Estimates from a network trained on simulations for real and hypothetical materials (not calculations).

According to ML-r2SCAN, amorphous 88.3SiO$_2$–8.4Al$_2$O$_3$–3.4Y$_2$O$_3$ (mol%) (remark: a learned potential made the glass) has a formation energy of -2.99 eV per atom.
At the ML-r²SCAN+rVV10 level, Ba$_2$SbO$_2$SBr in P2$_1$/m, no. 11 shows a hole eff. mass of 2.46 m₀.
According to ML-HSE06 with spin–orbit coupling, In0.1875Al0.8125As/In0.625Ga0.375As0.8125P0.1875 on InP(001) (remark: this method failed a lab check) has a conduction band lineup (In$_{0.625}$Ga$_{0.375}$As$_{0.8125}$P$_{0.1875}$ measured from In$_{0.1875}$Al$_{0.8125}$As) of -0.75 eV.
According to ML-r2SCAN, amorphous Ni32Pt42P26 (remark: a learned potential made the glass) has a formation energy of -0.34 eV per atom.
According to ML-r²SCAN on a learned potential's paths, $\mathrm{Va_{N}}$ migration in Y$_3$Hf$_{18}$Zr$_2$N$_{26}$ (yttrium hafnium zirconium nitride) in Cmcm, no. 63 (path: the easiest) has a migration barrier of 2.78 eV.
At the ML-r²SCAN+rVV10 with HSE06 band edges level, V$_2$Se$_9$(110) (C2/c)/AuBr(001) (P4$_2$/ncm) shows a valence band lineup (V$_2$Se$_9$ measured from AuBr) of 0.16 eV.
At the ML-r2SCAN level, intermetallic BaPt$_2$Zn$_9$ in I4$_1$/amd, no. 141 shows an estimated energy gap of 0.00 eV.
At the ML-r²SCAN+rVV10 level, SiC(111)B (F-43m)/BAs(110) (F-43m) (remark: this method failed a lab check) shows a work of separation W$_{sep}$ of 2.85 J m-2.